Properties predicted by machine learning (not calculations):

BaNi4Bi12 [No. 204] by ML-r2SCAN+rVV10 => E_f -0.1 eV atom⁻¹
Ni2Pd6Au [No. 12] by ML-r2SCAN => E_f 0.0 eV atom⁻¹
SrTa36Re10As2P2 [No. 2] by ML-r2SCAN+rVV10 => E_f -0.3 eV atom⁻¹
Gd3ScCo2 [P-3m1] by ML-r2SCAN => E_f 0.0 eV atom⁻¹